formula, theory, remark, result
Hf2Ga/diamond(111), ML-r2SCAN with HSE06 band edges, this method failed a lab check, φ_Bn 4.10 eV
Ag(001)/TiN(001), ML-r2SCAN+rVV10, this method failed a lab check, W_sep 1.36 J m⁻²